Surrogate-model predictions (not first-principles results):

With ML-r2SCAN, we obtain for ScGe/Cd2SeTe(001) an energy per unit interface area of -0.62 J/m².
With ML-r2SCAN, we obtain for CoSb on GaAs(110) an energy per unit interface area of 1.01 J/m².
Calculations on RhO2/6H-SiC(000-1) with ML-r2SCAN yield an energy per unit interface area of -4.71 J/m².
Calculations on Nb3Pt/AlN(000-1) with ML-r2SCAN yield an energy per unit interface area of 2.32 J/m².
With ML-r2SCAN, we obtain for Zr3Au/Ge(100) an energy per unit interface area of -0.60 J/m².
Calculations on Pd3Sn/SiGe(110) with ML-r2SCAN yield an energy per unit interface area of 0.08 J/m².
Calculations on IrSn2/GaSb(100) with ML-r2SCAN yield an energy per unit interface area of 0.74 J/m².
Calculations on NiAl on AlN(000-1) with ML-r2SCAN yield an energy per unit interface area of 2.14 J/m².
Calculations on La3Sn7/GaN(0001) with ML-r2SCAN yield an energy per unit interface area of 0.96 J/m².
With ML-r2SCAN, we obtain for HfGe2 on AlGaN2(10-10) an energy per unit interface area of 0.55 J/m².
Calculations on Ni3Sn4 on AlP(110) with ML-r2SCAN yield an energy per unit interface area of 1.09 J/m².
Calculations on MoPt2Si3/AlGaN2(0001) with ML-r2SCAN yield an energy per unit interface area of 1.15 J/m².
With ML-r2SCAN, we obtain for Ru2B3/CdSe(0001) an energy per unit interface area of 1.26 J/m².
Calculations on Ti5Sn3/AlN(10-10) with ML-r2SCAN yield an energy per unit interface area of 1.78 J/m².
Calculations on Pd2Ga on Si(110), with segregated Sn with ML-r2SCAN yield an energy per unit interface area of 0.47 J/m².
Calculations on CaBi2/ZnTe(001) with ML-r2SCAN yield an energy per unit interface area of -0.64 J/m².
Calculations on HfSn/AlP(001) with ML-r2SCAN yield an energy per unit interface area of 0.54 J/m².
With ML-r2SCAN, we obtain for AuGa2 on GaSb(110) an energy per unit interface area of 0.60 J/m².
Calculations on PdCoO2/N-terminated diamond(100) with ML-r2SCAN yield an energy per unit interface area of 1.42 J/m².
Calculations on HfAl3/GaN(10-10) with ML-r2SCAN yield an energy per unit interface area of 0.60 J/m².
Calculations on LaRh2/Si(110) with ML-r2SCAN yield an energy per unit interface area of -0.93 J/m².
Calculations on Co/β-Ga2O3(001) with ML-r2SCAN yield an energy per unit interface area of 2.64 J/m².
Calculations on Ru2B3/BeTe(001) with ML-r2SCAN yield an energy per unit interface area of 1.43 J/m².
With ML-r2SCAN, we obtain for LaSi on InAs(110) an energy per unit interface area of -0.80 J/m².
Calculations on C49-TiSi2 on AlAs(001) with ML-r2SCAN yield an energy per unit interface area of 1.01 J/m².
With ML-r2SCAN, we obtain for Mg2Er on ZnSe(001) an energy per unit interface area of -1.47 J/m².
Calculations on Ni3Sb/AlGaSb2(001) with ML-r2SCAN yield an energy per unit interface area of 0.51 J/m².
With ML-r2SCAN, we obtain for Hf3Si2/Cd2SeTe(001) an energy per unit interface area of 0.22 J/m².
With ML-r2SCAN, we obtain for YGa2/AlN(0001) an energy per unit interface area of 1.71 J/m².
With ML-r2SCAN, we obtain for HfGe2/AlGaSb2(110) an energy per unit interface area of 0.79 J/m².
With ML-r2SCAN, we obtain for BaGe/ZnS(110) an energy per unit interface area of -1.20 J/m².
With ML-r2SCAN, we obtain for CoSi2/GaN(000-1) an energy per unit interface area of 1.41 J/m².